This document contains no calculations or measurements, only machine-learned estimates of what each named method would give. Some random noise has been added.

According to ML-DFT (r2SCAN), the relaxed interfacial work of separation for an interface holding 13.3 atoms of N per square nanometre between Os(0001) and ZrO2-terminated BaZrO3(001) (remark: not checked against measurements) equals 0.04 J m⁻².
With the ML-hybrid DFT (HSE06) functional, the binding energy (positive if they attract) (between neutral defects) for Ga on Si's site next to interstitial Cr in zinc-blende SiGe (F-43m, an ordered alloy) works out to 1.4 eV.
Density functional theory with ML-r2SCAN+rVV10 puts the relaxed separation work for an overlayer of CuZn(110) on Ni2Si(210) with 7.3e14 atoms/cm² of B at the buried interface (remark: this method has passed no lab check, and failed one on pairs that react) at about 2.47 J m⁻².
We report the ML-DFT (r2SCAN) dopant segregation energy for N at an interstitial site at the interface of Nb2O5 on Si(001) (remark: an idealized interface; a learned potential made the glass) as about -1.2 eV.
The segregation energy per dopant atom for the P_Si substitutional defect at the boundary between Si(001) and a film of Si0.9Ge0.1O2 (remark: an idealized interface; a learned potential made the glass), according to ML-DFT (r2SCAN), is about -0.3 eV.
Result for an extra S atom between lattice sites at the boundary between Si(110) and a film of TaGe2 (remark: an idealized interface), ML-DFT (r2SCAN) level, segregation energy (minimum dopant energy over interface sites minus its energy within the semiconductor): about -2.50 eV.
The ML-hybrid DFT (HSE06) number for the association energy (neutral pair from neutral constituents, positive if bound) of the complex formed by O-site Si and La-site Ni (Si$_\text{O}$–Ni$_\text{La}$) in A-lanthana is 2.8 eV.
Q: What is the ML-hybrid DFT (HSE06) binding energy (positive if they attract) (between neutral defects) for a vacancy–Mg defect pair (Vac_O–Mg_Ce) in ceria (CeO₂)? A: 3.13 eV.
ML-DFT (r2SCAN) puts the minimum segregation energy (interface minus semiconductor interior, at the most favourable site) for one S atom in an interstitial position at the interface of Hf2Cu on Si(001) (remark: an idealized interface) at -1.9 eV.
In ML-hybrid DFT (HSE06), the pair binding energy (neutral charge states, negative if unbound) associated with a single S atom replacing Se and the Mo vacancy side by side in single-layer MoSe2 is 0.4 eV.
System: a Li–Mo defect pair (Liᵢ–Moᵢ) in AlAs; functional: ML-hybrid DFT (HSE06); binding energy (positive if they attract) (between neutral defects): 0.6 eV.
